Crystal, Symmetry, Method, Predicted band gap [eV]
TiAgIr6RuPt2, #38, ML-r2SCAN, 0.0
SrHf8Zr4Zn2PtCl30, #31, ML-r²SCAN+rVV10, 0.9
Mn6Co5S16, #193, ML-r2SCAN, 0.0
CsRb3Li2Ag2F12, P-3m1, ML-r2SCAN, 1.1
Sr2GaO3, #186, ML-r2SCAN, 1.9
Mn2RhO6, #162, ML-r2SCAN, 0.0
Hf3ZrSc4Zn4Cd12, #6, ML-r2SCAN, 0.0
ZrRh2Zn, Fm-3m, ML-r2SCAN, 0.0
RhZr2Te6, #7, ML-r2SCAN, 0.0
CaMg11Zn, C2/m, ML-r2SCAN, 0.0
CeFe4Sb12As4P7, #4, ML-r²SCAN+rVV10, 0.4
zirconium(IV) nitride (Zr3N4), #123, ML-r2SCAN, 0.2